ML-r²SCAN+rVV10 gives a-Si0.62Al0.31Hf0.07O1.85 (remark: a learned potential made the glass) an energy of formation from the elements of -3.1 eV atom⁻¹.
ML-r2SCAN predicts that the (100) surface of Sc6PdAl3 (P21/m) has a surface energy of 1.4 J m⁻².
ML-r2SCAN predicts that an amorphous SiO2–HfO2 dielectric stack incorporating a layer of Ag–P–O with cation fractions of 75% Ag and 25% P (remark: a learned potential made the glass; this method failed a lab check; the HfO2 is largely crystalline) has a change in threshold voltage of -0.90 V.
ML-r²SCAN+rVV10 with HSE06 band edges predicts that P2_1/m HfS3 (001) contacted by Pm-3m MgAg (100) (remark: this method failed a lab check) has a Φ_Bn of 0.2 eV.
ML-r²SCAN with HSE06 band edges predicts that IrSi on BAs(001) (remark: this method failed a lab check) has a Φ_Bn of 1.4 eV.
ML-r2SCAN gives a (221)-oriented Mo3Sn surface (Pm-3n, no. 223) a workfunction of 4.2 eV.
ML-r²SCAN with HSE06 band edges gives substitutional carbon on the arsenic site in ordered Ga0.5Al0.5As (R3m, no. 160) (remark: further charges may be stable) a (0/-1) defect level above the top of the valence band of 0.0 eV.
ML-r2SCAN predicts that amorphous SiO2/HfO2 with an oxide layer of 50% Ba and 50% W (remark: a learned potential made the glass; this method failed a lab check; the HfO2 is largely crystalline) has a change in threshold voltage of -0.82 V.
ML-r²SCAN+rVV10 predicts that Im-3m V (100) on a Pa-3 PdAs2 (100) substrate (remark: this method failed a lab check) has an ideal work of separation (W_sep) of 3.6 J m⁻².
an ML model of the study of a defect (r²SCAN, against HSE06's band edges) gives substitutional nickel on the aluminum site in cubic aluminum nitride (F-43m, no. 216) (remark: further charges may be stable) a defect formation energy for a midgap Fermi level, minimized over the allowed atomic chemical potentials of 3.1 eV.
ML-r2SCAN gives a (10-11)-oriented Mg14CuBi surface (P-6m2, no. 187) a workfunction of 3.7 eV.
ML-r²SCAN, quasi-harmonic to first order predicts that ScVCoAs6 (I4/mmm, no. 139) has an average linear CTE at 300 K (r2SCAN) of 12 ppm/K.
an ML model of the study of adsorption in HSE06+D4 (starting from r²SCAN's structures) gives a (100)-oriented Rb3LaO3 surface (Imma, no. 74) an energy of adsorption of OH from the D4-corrected HSE06 hybrid functional of 0.1 eV.
ML-optB86b-vdW gives PbS4 (C2/c, no. 15) an E_f of -0.2 eV atom⁻¹.
ML-DD-RSH-CAM predicts that Li on Zn's site in Mg3ZnTe4 (P-43m) (remark: further charges may be stable) has a (0/-1) defect level above the top of the valence band of 0.5 eV.
ML-HSE06 predicts that ZnSeO4 (P-1) has a predicted bandgap of 4.6 eV.
ML-r2SCAN predicts that Pd8Pt2Al (C2/m, no. 12) has a rigidity modulus of 55 GPa.
ML-r2SCAN predicts that a LaZn5 contact to diamond (110) has an interfacial energy of 3.8 J m⁻².
ML-r²SCAN+rVV10 with HSE06 band edges gives monolayer PtTe2 on NbC(100) (remark: this method failed a lab check) a Φ_Bn of 0.5 eV.
ML-r²SCAN+rVV10 predicts that 1L-WSSe (S side down) contacted by Zn (0001) has an ideal work of separation (unrelaxed) of 0.4 J m⁻².
ML-r2SCAN predicts that amorphous silicon aluminum barium lanthanum oxynitride (Al/(Si+Al+Ba+La) = 0.23, Ba/(Si+Al+Ba+La) = 0.23, La/(Si+Al+Ba+La) = 0.16, N/(N+O) = 0.44) (remark: a learned potential made the glass) has a total dielectric constant (electronic + ionic) of 13.
ML-r2SCAN gives a (11-1)-oriented BeCdGaTe3 surface (Cm, no. 8) an ionization potential (IP) of 5.3 eV.
ML-r2SCAN predicts that a-Ba0.77Y0.15La0.08O1.11 (remark: a learned potential made the glass) has a total dielectric constant (electronic + ionic) of 18.
ML-r2SCAN gives Ac4ScTa13O38 (Pm) a K_0 of 169 GPa.
ML-r2SCAN gives Ca3MoAs4 (Pmn2_1, no. 31) an E_f of -0.9 eV atom⁻¹.
ML-r2SCAN predicts that the (0001) surface of CoSc3O6 (R3) has a surface energy of 1.7 J m⁻².
ML-r²SCAN+rVV10 with HSE06 band edges predicts that F-43m ZnS (110) contacted by C2/m NbSb2 (20-1), coincidence cell 2 (remark: this method failed a lab check) has a Φ_Bn of 1.7 eV.
ML-r2SCAN predicts that a dilute Au impurity in bcc niobium has a ΔH_sol (elemental solute reference) of -0.7 eV.
ML-r2SCAN predicts that a-Al2O3 covered by crystalline Hf3NbN4, with 7 O/nm² at the interface (remark: a learned potential made the glass) has a work of separation W_sep without relaxation of 4.4 J m⁻².
ML-r2SCAN gives a-Ge0.45Mg0.29Al0.26O1.58 (remark: a learned potential made the glass) a total dielectric constant (electronic + ionic) of 9.
ML-r²SCAN+rVV10 gives Pnnm CaCl2 (010) on a Fddd BaAu2P4 (001) substrate (remark: this method failed a lab check) an ideal work of separation (W_sep) of 0.4 J m⁻².
ML-r2SCAN predicts that LaFe2Bi2B (Amm2, no. 38) has a bare plasma frequency ω_pl of 1.7 eV.